However they are worded, all statements below give machine-learned estimates of the named method's results, not calculations or measurements. Some random noise has been added.

With ML-HSE06, the pairwise binding energy for Bi occupying one Ga site next to a single O atom replacing As in zinc-blende GaAs (remark: all defects neutral) is about 2.2 eV.
System: F at an interstitial site at the plane of contact between Mo3Si (A15) and Si(111) (remark: an idealized interface); functional: ML-r2SCAN; best-site segregation energy (interface minus semiconductor interior): -0.8 eV.
The relaxed film-substrate work of separation that ML-r2SCAN assigns to the Ta(110)-on-FeB-type TiB(101) interface carrying H impurities at 4.3e14 cm⁻² (remark: not checked against measurements) is 4.9 J/m².
In this work, the binding energy (drop in energy from two distant neutral defects to one neutral pair) for Sb at a site normally held by O and Cr occupying one Si site on neighbouring sites in SiO2 (P3221) at the ML-HSE06 level is 2.32 eV.
Going by ML-HSE06, the binding energy (cost of moving the two defects far apart, all species neutral) for Ni at an interstitial site in the first coordination shell of the Mo_Si substitutional defect in hafnon, HfSiO4 should be 5.11 eV.
The ML-r2SCAN+rVV10 number for the relaxed separation energy per unit area of Mg(0001) on B-ended aluminium diboride-type MgB2(0001) with 10.5 atoms/nm² of C where the two meet (remark: this method has passed no lab check, and failed one on pairs that react) is 2.12 J/m².
The ML-r2SCAN+rVV10 prediction for the relaxed interfacial work of separation of an interface holding N at a coverage of 0.50 ML between Sn(100) and molybdenum disilicide-type WSi2(001) (remark: this method has passed no lab check, and failed one on pairs that react) is 1.33 J/m2.
For a single Cr atom replacing Ge immediately neighbouring Fe at an interstitial site in SiGe, ordered as zinc blende (the real alloy is random) (remark: all defects neutral), the ML-HSE06 defect-defect binding energy is about 1.9 eV.
We report the ML-r2SCAN+rVV10 relaxed separation work for HfO2(-111) (baddeleyite structure) coated with Ta(110), with 4.6 atoms/nm² of F at the boundary (remark: this method failed a lab check: a work of adhesion's change between two substrates) as 1.58 J/m².
